ML estimates for materials that may not exist (not simulated directly)

We ran ML-HSE06 hybrid DFT on La2SiO4Se [Pbcm, #57] and found that its high-frequency dielectric constant is 4.59.
When Cs2Hf3Al3Si3AgO18 [Cc] is calculated with ML-r2SCAN meta-GGA, the ion-clamped dielectric constant (r²SCAN) is 2.97.
When La3Ir5O8I4Br4 [Cmm2] is calculated with ML-r2SCAN meta-GGA, the ion-clamped dielectric constant (r²SCAN) is 6.35.
We ran ML-r²SCAN and r²SCAN+rVV10 on CsRbPdCl4 [I-4m2, #119] and found that its high-frequency dielectric constant is 2.76.
When Sc4Cd3Ni8As6O32 [C2] is calculated with ML-HSE06 hybrid DFT, the high-frequency dielectric constant is 3.94.
We ran ML-r2SCAN meta-GGA on Gd(SO3)F [P2_1, #4] and found that its high-frequency dielectric constant is 3.00.
When SrPb2TeSe2 [P-3m1, #164] is calculated with ML-r2SCAN meta-GGA, the high-frequency dielectric constant is 10.7.
We ran ML-r2SCAN meta-GGA on KTaSb2O6 [P2_1/c, #14] and found that its high-frequency dielectric constant is 4.32.
When Au3TaTe4 [P-43m, #215] is calculated with ML-HSE06 hybrid DFT, the high-frequency dielectric constant is 8.7.
We ran ML-r2SCAN meta-GGA on H29C26SN3O5 [P-1] and found that its ion-clamped dielectric constant (r²SCAN) is 2.88.
We ran ML-HSE06 hybrid DFT on K2In7Sn9As7S12 [P3m1, #156] and found that its high-frequency dielectric constant is 8.4.
When BaCaSe2 [Fm-3m, #225] is calculated with ML-r2SCAN meta-GGA, the ion-clamped dielectric constant (r²SCAN) is 5.06.
When RaTi2O5 [Cmcm, #63] is calculated with ML-r2SCAN meta-GGA, the high-frequency dielectric constant is 4.88.
We ran ML-r2SCAN meta-GGA on yttrium metaphosphate [P2_1/c, #14] and found that its high-frequency dielectric constant is 2.50.
We ran ML-HSE06 hybrid DFT on Ca2SiO2Se2 [C2/m, #12] and found that its high-frequency dielectric constant is 4.41.
When RbYSe2 [R-3m, #166] is calculated with ML-r²SCAN and r²SCAN+rVV10, the high-frequency dielectric constant is 4.92.
When ZnCd2TeSe2 [F-43m] is calculated with ML-HSE06 hybrid DFT, the high-frequency dielectric constant is 6.53.
We ran ML-r2SCAN meta-GGA on Na2PdH6 [Fm-3m, #225] and found that its high-frequency dielectric constant is 3.29.
We ran ML-r²SCAN+U and HSE06 on Sr2Ga2O5 [Ima2, #46] and found that its high-frequency dielectric constant is 3.48.
We ran ML-PBE0 on Mg3GeO5 [P4/nmm] and found that its high-frequency dielectric constant is 2.88.
We ran ML-r2SCAN meta-GGA on Sr3Ga3Ge2AsO14 [P321, #150] and found that its ion-clamped dielectric constant (r²SCAN) is 3.32.
When RaSrSeO3 [Imm2, #44] is calculated with ML-r2SCAN meta-GGA, the high-frequency dielectric constant is 3.63.
We ran ML-r²SCAN and r²SCAN+rVV10 on K2SeS2 [Cmc2_1, #36] and found that its high-frequency dielectric constant is 4.62.
We ran ML-r2SCAN meta-GGA on GaSb3O6(AsO4)2 [R-3m] and found that its ion-clamped dielectric constant (r²SCAN) is 3.36.
When CoMnMgSiSe4 [Pc, #7] is calculated with ML-r2SCAN meta-GGA, the ion-clamped dielectric constant (r²SCAN) is 7.58.
We ran ML-r2SCAN meta-GGA on KAl5S8 [C2/m, #12] and found that its ion-clamped dielectric constant (r²SCAN) is 5.26.
We ran ML-r2SCAN meta-GGA on KNa2PS4 [P-42_1c, #114] and found that its high-frequency dielectric constant is 3.63.
When TlSH [Cmcm, #63] is calculated with ML-r²SCAN and r²SCAN+rVV10, the high-frequency dielectric constant is 6.82.
We ran ML-HSE06 hybrid DFT on Sr4ZrIrO8 [Cmmm, #65] and found that its high-frequency dielectric constant is 4.16.
We ran ML-HSE06 hybrid DFT on AgMoF6 [C2/m, #12] and found that its high-frequency dielectric constant is 2.54.
We ran ML-HSE06 hybrid DFT on Ag2FeScO4 [C2/m, #12] and found that its high-frequency dielectric constant is 5.43.
We ran ML-r²SCAN and HSE06 on Lu6IrO12 [R-3, #148] and found that its high-frequency dielectric constant is 4.88.